Neural-network predictions:

When Fm-3m Al(110) on I4/mmm Ba3In2O6(001) is calculated with ML-r²SCAN+rVV10 with HSE06 band edges (remark: this method failed a lab check), the Φ$_{Bn}$ is -0.42 eV.

We ran an ML model of a dielectric-dependent hybrid + SOC on the β-(Al$_{0.25}$Ga$_{0.75}$)$_2$O$_3$/β-Al$_{0.25}$In$_{0.25}$Ga$_{1.5}$O$_3$ heterojunction, coherently strained to (001)-oriented β-Al$_{1.25}$In$_{0.25}$Ga$_{0.5}$O$_3$ (remark: this method failed a lab check) and found that its valence-band edge of β-Al$_{0.5}$Ga$_{1.5}$O$_3$ above that of β-Al$_{0.25}$In$_{0.25}$Ga$_{1.5}$O$_3$ is -0.02 eV.